Approximate values from a learned model for real and hypothetical materials

Calculations on BaMg$_{4}$Si$_{3}$ (P222) with ML-r²SCAN yield a shear modulus of 39.2 GPa.
Calculations on barium manganite (11-22) (P-6m2) with ML-r2SCAN+rVV10 yield a surface energy σ of 1.30 J/m^2.
Calculations on Zr$_{4}$MoRh (P4/mmm) with ML-r²SCAN yield a plasma frequency ω$_{p}$ of 4.17 eV.
Calculations on amorphous B69Ti18As13 oxide with ML-r²SCAN (remark: a learned potential made the glass) yield a static relative permittivity ε$_{r}$ of 5.94.